Estimated by a model fitted to DFT

We ran ML-r²SCAN+rVV10 on the Cu3Al(100) (Pmmn)/HfO2(100) (P42/nmc) interface (remark: this method failed a lab check: work of separation) and found that its work per unit area to separate the interface into two free surfaces is 1.3 J/m2.
We ran ML-r²SCAN+rVV10 on the PaN(100) (Fm-3m)/LiZnN(110) (F-43m) interface (remark: this method failed a lab check: work of separation) and found that its work per unit area to separate the interface into two free surfaces is 2.5 J/m2.